Estimates for ideal, clean interfaces

film of Fd-3m Bi2Ru2O7(110) on Fd-3m LuRh2(110) / ML-predicted r2SCAN+rVV10 / separation work: 3.5 J m-2
Cd(0001)/rock salt-structured VC(110) interface / ML-predicted r2SCAN+rVV10 (remark: this method has passed no lab check, and failed one on pairs that react) / ideal work of separation (W_sep): 2.07 J m-2